These notes report only estimates from a machine-learned model of what the named methods would give, not calculations or measurements. Some random noise has been added.

For a defect pair in SiGe (F-43m) with Pd on the Ge sublattice next to interstitial vanadium (remark: all defects neutral), the defect-pair binding energy at the surrogate HSE06 level of theory is 2.0 eV.
Within the surrogate HSE06 approximation, the defect-pair binding energy for the 1NN complex of Ta occupying one Si site with substitutional Ni on the Ge site in SiGe, ordered as zinc blende (the real alloy is random) (remark: all defects neutral) takes the value about 2.4 eV.
Our surrogate HSE06 estimate of the total neutral-cluster binding energy for a monovacancy with three In and one B substituted in its first shell in silicon is 5.3 eV.
Evaluating the relaxed separation energy per unit area for an interface holding an amount of O equivalent to 0.44 ML between Ta(110) and HfO2(110) (polar orthorhombic hafnia structure) (remark: not checked against measurements) with surrogate r2SCAN gives 1.3 J/m².
In the surrogate HSE06 description of the nearest-neighbour pair of Na on the Si sublattice and Ca on a host lattice site in Si, the pairing energy (isolated neutral defects minus neutral pair, positive if bound) is 2.90 eV.
Within surrogate HSE06, the binding energy (energy released when two neutral defects form a neutral pair) for Cr at an interstitial site next to substitutional Co on the Ga site in zinc-blende GaSb comes to 1.7 eV.
Within surrogate r2SCAN, the bulk-to-interface segregation energy for Sn at a site normally held by Si at the interface of VGe2 on SiGe(001) (remark: an idealized interface) comes to about -0.5 eV.
In the surrogate r2SCAN description of substitutional Te on the Ge site at the interface that Ge(110) forms with VSi2 (remark: an idealized interface), the interfacial segregation energy is about -2.6 eV.
Question: For the W_i defect where amorphous Si0.6Ca0.4O1.16N0.29 meets SiGe(001) (remark: an idealized interface; a learned potential made the glass), what is the dopant segregation energy (positive if the dopant prefers the semiconductor interior to every interface site) in surrogate r2SCAN? Answer: -0.20 eV.
Note that the surrogate HSE06 neutral-pair binding energy for Li at an interstitial site in the first coordination shell of H on the Si sublattice in silicon is 1.5 eV.
This section concerns TaN(110) (rock salt structure) coated with Tl(0001), with 7.3 atoms/nm² of N at the boundary (remark: not checked against measurements), whose work of adhesion (energy per area to part the interface into relaxed surfaces, leaving the impurity where the energy is lower) in surrogate r2SCAN is 0.49 J/m2.
We consider Y(0001) deposited over H at a coverage of 1/3 ML on α-MoB-type MoB(112) (remark: not checked against measurements), for which the surrogate r2SCAN relaxed separation work is 3.13 J/m².
Turning to substitutional N on the Ge site at the junction of Lu3Si5 (AlB2 type with ordered vacancies) and Ge(001) (remark: an idealized interface), the surrogate r2SCAN segregation energy (energy change on moving the dopant from inside the semiconductor to its most stable interface site) amounts to -4.3 eV.
The trapping energy (energy released when the neutral cluster binds one more neutral interstitial) for one Fe atom in an interstitial position attached to a vacancy with one Bi on neighbouring lattice sites in silicon, according to surrogate HSE06, is 2.5 eV.
According to surrogate r2SCAN, the bulk-to-interface transfer energy (dopant energy at the best interface site minus that in the semiconductor) for In occupying one Si site located at the Si(001)/amorphous SiO2 boundary (remark: an idealized interface; a learned potential made the glass) equals -0.38 eV.
